Learned estimates of DFT results for known or invented materials (not first-principles results)

Calculations on an In(101) coating on ScB$_{2}$(10$\bar{1}$1) with ML-r2SCAN+rVV10 (remark: this method failed a lab check) yield a work of interfacial separation per unit area of 1.82 J/m^2.

Calculations on TiN(001) on LiTaO3(10−10) (lithium niobate structure) with ML-r2SCAN+rVV10 (remark: this method failed a lab check) yield a work of interfacial separation per unit area of 1.31 J/m^2.

Calculations on a Pb(111) coating on brookite-structured TiO$_{2}$(001) with ML-r2SCAN+rVV10 (remark: this method failed a lab check) yield a work of interfacial separation per unit area of 0.46 J/m^2.

Calculations on a Sb(0001) coating on Sr-terminated SrHfO$_{3}$(101) with ML-r2SCAN+rVV10 (remark: this method failed a lab check) yield a work of interfacial separation per unit area of 0.37 J/m^2.